Machine-learning estimates, not calculations

Formula & Method & Remark & Ideal work of separation [J/m^2] \\
\hline
IrO$_2$(101)/B$_6$O(0001) junction & estimated r²SCAN+rVV10 & this method failed a lab check: work of separation & 4.81 \\